A fitted model's guesses for possibly hypothetical materials (not calculations)

We ran ML-r²SCAN on Ba28Ta7AlN29 (space group P21) and found that its formation energy is -1.12 eV/atom. When bilayer RhSCl is calculated with ML-r²SCAN+rVV10 (remark: this method failed a lab check), the work of separation is 0.276 J/m². When an O-for-P substitution in hexagonal GaP (space group P63mc, no. 186) is calculated with ML-DD-RSH-CAM (remark: further charges may be stable), the transition level above valence band (+1/0) is 1.25 eV. When K2PtH4 (space group Cc) is calculated with ML-r²SCAN, the hole mass is 19.2 m_e. We ran ML-r²SCAN+rVV10 on cubic SnGeClF3 (space group P213, no. 198) and found that its formation energy is -2.03 eV/atom. When Ca3Si2Tc3Cl3O16 (space group Fdd2) is calculated with ML-r²SCAN, the electron effective mass is 15.4 m_e. When the interface of Ca0.5Pb0.5TiO3 with Na0.5Ag0.5TaO3 grown on La0.5Y0.5ScO3(001) is calculated with an ML model of a dielectric-dependent hybrid+SOC (remark: this method failed a lab check), the electron barrier from the first layer into the second is 0.34 eV. We ran ML-HSE on triclinic NbMgLi3O5 (space group P-1, no. 2) and found that its electronic permittivity is 3.56. We ran ML-HSE06 on a learned potential's paths on interstitial Sr (Sr_i) diffusion in cubic SrO (space group Fm-3m, no. 225) (ion charge: 2, path: the easiest) and found that its migration barrier is 0.54 eV. We ran ML-r²SCAN+rVV10 with HSE06 band edges on P63/mmc Cr2AlC(0001) on C2/c LuNbO4(010) (remark: this method failed a lab check) and found that its electron barrier is 0.86 eV. When an orthorhombic MgSi3(001) slab (space group Imm2, no. 44) is calculated with ML-r²SCAN, the surface energy is 0.73 J/m2. We ran ML-r²SCAN+rVV10 on the Sn(100)–W-terminated W2B(001) interface (remark: this method failed a lab check) and found that its work of separation is 3.17 J/m². We ran ML-r²SCAN on Hf5Si3 on β-Ga2O3(100) and found that its interface energy is -2.23 J/m². When La2Ta2Bi6O17 (space group Ima2) is calculated with ML-r²SCAN, the shear modulus is 51 GPa. When orthorhombic Ta9GeW2Se21 (space group Amm2, no. 38) is calculated with ML-PBEsol+SOC, the resistivity at 300 K is 165 μΩ cm. When the Cu3Au(111)–polar orthorhombic hafnia-type HfO2(210) interface is calculated with ML-r²SCAN+rVV10 (remark: this method failed a lab check), the work of separation is 1.10 J/m².